1. tetragonal Sr3FeRhO7 (No. 107): ML-DFT-r2SCAN (remark: without LO-TO splitting) top optical phonon 662 cm-1
2. Al0.125Ga0.875As/ZnSe on AlAs0.1875P0.8125(001): ML-HSE06 with spin–orbit coupling (remark: this method failed a lab check) hole barrier from the first layer into the second 0.90 eV
3. rhombohedral La2Rh3Al (No. 166): ML-DFT-r2SCAN energy of formation -0.87 eV/atom
4. a-Ta-Si-O (cation ratio Ta:Si = 52:48): ML-r²SCAN+rVV10 (remark: a learned potential made the glass) Young's modulus 74 GPa